Estimated by a model fitted to DFT

Compound	Space group	Case	Method	Binding energy (positive if they attract) (Al_Zn(+1) + C_Zn(0) → Al_Zn–C_Zn(+1)) [eV]
wurtzite ZnO	P63mc	C at a site normally held by Zn directly beside Al substituting for Zn	surrogate HSE06	0.27